## rhombohedral Sn2Sc3Na3Se11O4 in R3m, interchange of one Se atom and one Sn atom, charge: 0
ML-r2SCAN+rVV10 results
formation energy of a close antisite pair: 1.84 eV